K3S6ScY2 (space group C2, No. 5), Y-on-Sc antisite, under the most favorable growth conditions for the defect | ML-r2SCAN+rVV10 with HSE06 band edges (remark: further charges may be stable) | defect formation enthalpy with the Fermi energy at midgap: -0.12 eV
Al3Sb3Si4 (space group P3, No. 143), Sb self-interstitial, under the most favorable growth conditions for the defect | ML-r2SCAN+rVV10 with HSE06 band edges (remark: further charges may be stable) | defect formation enthalpy with the Fermi energy at midgap: 2.89 eV
MnO2Zn (space group Pmc21, No. 26), In-for-Zn substitution, under the most favorable growth conditions for the defect | ML-r2SCAN with HSE06 band edges (remark: further charges may be stable) | defect formation enthalpy with the Fermi energy at midgap: -0.09 eV
GeP2Zn (space group I-42d, No. 122), P monovacancy, under the most favorable growth conditions for the defect | ML-r2SCAN with HSE06 band edges (remark: further charges may be stable) | defect formation enthalpy with the Fermi energy at midgap: 1.75 eV
Ga2HgMgSe7Zn2 (space group Pm, No. 6), Mg monovacancy, under the most favorable growth conditions for the defect | ML-r2SCAN+rVV10 with HSE06 band edges (remark: further charges may be stable) | defect formation enthalpy with the Fermi energy at midgap: 1.08 eV
CdS (space group F-43m, No. 216), H in an interstitial position | an ML model of the study of a defect (r2SCAN, against HSE06's band edges) (remark: further charges may be stable) | formation energy of the defect with the Fermi level at mid-gap, under growth conditions that favour it: 1.17 eV
C12H15N3O7S (space group P21), C vacancy | an ML model of the study of a defect (r2SCAN+rVV10, against HSE06's band edges) (remark: further charges may be stable) | formation energy of the defect with the Fermi level at mid-gap, under growth conditions that favour it: 0.48 eV
KN5 (space group Cmcm), Ba on K's site, in the growth that favours it most | ML-r2SCAN with HSE06 band edges (remark: further charges may be stable) | defect formation enthalpy with the Fermi energy at midgap: 0.49 eV
Ga5Lu3O12 garnet, Cl-for-O substitution, under the most favorable growth conditions for the defect | ML-r2SCAN with HSE06 band edges (remark: further charges may be stable) | defect formation enthalpy with the Fermi energy at midgap: 1.55 eV
GaNaO6SbY (space group Pc, No. 7), O self-interstitial | an ML model of the study of a defect (r2SCAN, against HSE06's band edges) (remark: further charges may be stable) | formation energy of the defect with the Fermi level at mid-gap, under growth conditions that favour it: 3.49 eV
As2BaZn2 (space group Pnma, No. 62), O-for-As substitution, under the most favorable growth conditions for the defect | ML-r2SCAN with HSE06 band edges (remark: further charges may be stable) | defect formation enthalpy with the Fermi energy at midgap: 1.88 eV
CuScO2 (space group P63/mmc), Sb on O's site, in the growth that favours it most | ML-r2SCAN with HSE06 band edges (remark: further charges may be stable) | defect formation enthalpy with the Fermi energy at midgap: 6.47 eV
PbSO4 (space group I4132), Na on Pb's site, in the growth that favours it most | ML-r2SCAN with HSE06 band edges (remark: further charges may be stable) | defect formation enthalpy with the Fermi energy at midgap: -0.68 eV
GeS (space group R3m, No. 160), Ge monovacancy, under the most favorable growth conditions for the defect | ML-r2SCAN+rVV10 with HSE06 band edges (remark: further charges may be stable) | defect formation enthalpy with the Fermi energy at midgap: -0.53 eV
NiP4Si3 (space group Cm, No. 8), H in an interstitial position | an ML model of the study of a defect (r2SCAN+rVV10, against HSE06's band edges) (remark: further charges may be stable) | formation energy of the defect with the Fermi level at mid-gap, under growth conditions that favour it: 1.47 eV
As4Ca3Ga2 (space group Pnnm, No. 58), Ca-on-As antisite, under the most favorable growth conditions for the defect | ML-r2SCAN+rVV10 with HSE06 band edges (remark: further charges may be stable) | defect formation enthalpy with the Fermi energy at midgap: 2.75 eV
F6Fr2LuTl (space group Fm-3m, No. 225), F monovacancy, under the most favorable growth conditions for the defect | ML-r2SCAN with HSE06 band edges (remark: further charges may be stable) | defect formation enthalpy with the Fermi energy at midgap: 1.10 eV
O6SSr3 (space group P21/c, No. 14), S-on-Sr antisite, under the most favorable growth conditions for the defect | ML-r2SCAN with HSE06 band edges (remark: further charges may be stable) | defect formation enthalpy with the Fermi energy at midgap: 2.87 eV
Ca2HKO9Si3 (space group P-1, No. 2), N-for-O substitution, under the most favorable growth conditions for the defect | ML-r2SCAN with HSE06 band edges (remark: further charges may be stable) | defect formation enthalpy with the Fermi energy at midgap: 3.10 eV
AgC6F5 (space group Cmcm, No. 63), N-for-C substitution | an ML model of the study of a defect (r2SCAN+rVV10, against HSE06's band edges) (remark: further charges may be stable) | formation energy of the defect with the Fermi level at mid-gap, under growth conditions that favour it: 2.29 eV
CdSSe4Zn4 (space group Imm2, No. 44), Ce-for-Cd substitution | an ML model of the study of a defect (r2SCAN, against HSE06's band edges, with one trapped carrier's self-interaction removed) (remark: further charges may be stable) | formation energy of the defect with the Fermi level at mid-gap, under growth conditions that favour it: 1.17 eV
Ca2O3Zn (space group Cmc21, No. 36), Cl-for-O substitution, under the most favorable growth conditions for the defect | ML-r2SCAN with HSE06 band edges (remark: further charges may be stable) | defect formation enthalpy with the Fermi energy at midgap: 0.29 eV
Na2Se (space group Fm-3m, No. 225), H in an interstitial position, under the most favorable growth conditions for the defect | ML-r2SCAN+rVV10 with HSE06 band edges (remark: further charges may be stable) | defect formation enthalpy with the Fermi energy at midgap: 1.82 eV
AsGa4Sb3 (space group I-42m, No. 121), Ag in an interstitial position | an ML model of the study of a defect (r2SCAN+rVV10, against HSE06's band edges) (remark: further charges may be stable) | formation energy of the defect with the Fermi level at mid-gap, under growth conditions that favour it: 1.51 eV